ML-r²SCAN+U predicts that Tl$_{6}$MgF$_{12}$ (thallium magnesium fluoride) in R-3 has a ΔE$_{f}$ of -2.3 eV per atom.